Approximate values: calculated results with some random noise added.

Method: approximate HSE06 hybrid DFT; property: binding energy of the complex (neutral pair from neutral constituents, positive means attraction); structure: C on N's site next to P on Si's site in Si2N2O (Cmc21); value: about 4.3 eV.
The approximate r2SCAN meta-GGA functional places the rigid work of separation for the crystalline AlMo/a-ZrO2 interface, with 4.5 interfacial O atoms per nm² (remark: a learned potential made the glass) at 2.55 J/m^2.
In the approximate r²SCAN+rVV10 with HSE06 band edges description of the MgMoN2(0001) (P63/mmc)/ZnGa2O4(111) (Fd-3m) heterojunction, the valence-band edge of MgMoN2 above that of ZnGa2O4 is 4.3 eV.
For the conduction-band edge of In0.75Ga0.25As above that of In0.625Ga0.375As of the InGaAs (In content 62.5%)/InGaAs (In content 75%) interface, coherently strained to (001)-oriented InP, approximate HSE06 + spin-orbit coupling yields 0.08 eV.
Here the conduction-band edge of Sc2O3 above that of CaO for the Sc2O3(100) (Ia-3)/CaO(100) (Fm-3m) heterojunction is given by approximate r²SCAN+rVV10 with HSE06 band edges as about -0.49 eV.
The approximate HSE06 hybrid DFT data give the donor ionization energy (+1/0) for Ga on the In site complexed with N on the O site in bixbyite In2O3 (Ia-3, #206) as 0.4 eV.
The approximate HSE06 hybrid DFT value of the ΔE_seg (Si0.75Ge0.25 bulk → interface) for Si0.75Ge0.25 on (001) Si with As substitution for either Ge or Si at the interface (1.69 x 10^14 cm^-2) (remark: the alloy is an ordered stand-in) is 0.07 eV.
For Pb in place of Ge or Si at the interface of Si0.5Ge0.5 on Si(001) (0.84×10¹⁴ per cm²) (remark: the alloy is an ordered stand-in), approximate r2SCAN meta-GGA gives the ΔE_seg (Si0.5Ge0.5 bulk → interface) as about 0.0 eV.
